# Values estimated by a neural network (not simulated directly)

Crystal & Symmetry & System & Theory & Remark & Result \\
\hline
Zr solute in Ag at 500 K & - & - & ML-r²SCAN & - & grain boundary segregation free energy -0.2 eV \\
WRe/a-HfSiO$_4$ & - & - & ML-r²SCAN & a learned potential made the glass & work of separation with slabs frozen at the interface geometry 1.8 J/m² \\
glassy HfAlSiON (17.3 at.% Hf, 12.9 at.% Al, 10 at.% Si, 31.7 at.% O and 28.1 at.% N) & - & - & ML-r2SCAN+rVV10 & a learned potential made the glass & density 6.4 g/cm3 \\
InP/a-Sm$_2$O$_3$ interface & - & - & ML-r2SCAN with hybrid band edges & a learned potential made the glass; this method failed a lab check; 4f levels left out & conduction band offset of Sm$_2$O$_3$ with respect to InP 2.1 eV \\
Cs2ZnSb(SH)S3 & P-1 & - & ML-r²SCAN & - & static dielectric constant ε$_0$ 8 \\
Ag(111)/lithium niobate-type LiTaO$_3$(11$\bar{2}$0) stack & - & - & ML-r2SCAN+rVV10 with HSE06 band edges & - & electron barrier height 1.2 eV \\
Ag1 Cr1 P2 Se6 (20$\bar{1}$) surface & C2 & - & ML-r2SCAN+rVV10 & - & ionization potential (IP) 5.4 eV \\
Au3 F3 O5 (010) surface & Cc & from the bulk band edges & ML-HSE06 & - & ionization potential (IP) 8.7 eV \\
B2 Li2 O6 Ti1 & C2/m & - & ML-r²SCAN & - & hole effective mass 1.9 mₑ \\
B4 Mg1 & P4/mbm & neutral missing Mg atom (v$_\text{Mg}$), Mg-rich limit & ML-r²SCAN & - & E$_f$ 1.5 eV \\
amorphous Si89Ta11 oxynitride with 5% N & - & - & an ML model of a learned potential & - & density 2.8 g/cm3 \\
Ag1 Al1 S2 Se6 Zn6 & Cmce & missing Ag atom (v$_\text{Ag}$) & ML-HSE06 & further charges may be stable & (0/-) acceptor level above the valence band 0.1 eV \\
N1 S2 Se1 Zr4 (100) surface & I4mm & - & ML-r²SCAN & - & workfunction 3.1 eV \\
As2 Li3 Sb1 Se9 & C2/m & - & ML-HSE06 & - & high-frequency dielectric constant 7.2 \\
amorphous In55Si34Ag11 oxide & - & - & ML-r2SCAN+rVV10 & a learned potential made the glass & density 5.4 g/cm3 \\
As2 Cs3 Cu2 K1 & Pm & - & ML-HSE06 & - & predicted band gap 1.6 eV \\
a-Zr-Pt (33 at.% Pt, balance Zr) & - & - & ML-r²SCAN & a learned potential made the glass & density 10.1 g/cm3 \\
Ti3Pt on amorphous Al2O3 with 7 O/nm² between them & - & - & ML-r²SCAN & a learned potential made the glass & work of separation with slabs frozen at the interface geometry 2.8 J/m² \\
amorphous Ta40Hf37B19P4 oxide & - & - & ML-r²SCAN & a learned potential made the glass & static k value 14 \\
Au5 Co2 Mg4 & P2/m & - & ML-r²SCAN & - & ħω_p 4.2 eV \\
Ca8Mg3BeZn12P16 & P-1 & - & ML-r²SCAN & - & κ$_L$ (avg., isotopically pure, 300 K, r2SCAN-BTE) 2.3 W/m·K \\
In3SbGe4 & Cmmm & - & ML-r²SCAN & - & predicted band gap 0.0 eV \\
Li3Hf5Al4O4 & R3m & - & ML-r²SCAN & - & predicted band gap 0.0 eV \\
Lu1 Nd1 O6 Y2 (100) surface & P2$_1$/m & - & ML-r²SCAN & 4f levels left out & ionization potential (IP) 5.3 eV \\
amorphous As56Sr41Ta3 oxynitride with 18% N & - & - & an ML model of a learned potential & - & density 4.4 g/cm3 \\
Ho3RhO6 & R-3 & - & ML-r2SCAN, quasi-harmonic to first order & - & mean linear thermal expansion coefficient at 300 K from r2SCAN 6 10⁻⁶/K \\
Hf7 Mo1 Na4 O20 & P3m1 & - & ML-GGA-PBEsol & - & bulk modulus B 120 GPa \\
Al1 As4 Li1 & F222 & - & ML-r2SCAN+rVV10 & - & bulk modulus B 36 GPa \\
cubic SrS(100)/trigonal Se(10$\bar{1}$0) heterointerface & - & - & ML-r2SCAN+rVV10 with HSE06 band edges & - & valence band offset of SrS with respect to Se -0.3 eV \\
Cu2 Mg1 S1 Si1 Te3 & Cm & Ni replacing Mg (Ni$_\text{Mg}$) & ML-r2SCAN+rVV10 with HSE06 band edges & further charges may be stable & (+/0) donor level above the valence band 0.0 eV \\
Pd1 Sb2 (010) surface & Pnnm & - & ML-r²SCAN & - & workfunction 4.7 eV \\
1L-BiOI/Zn(10$\bar{1}$0) & - & - & ML-r2SCAN+rVV10 & - & unrelaxed interfacial cleavage energy 0.3 J/m² \\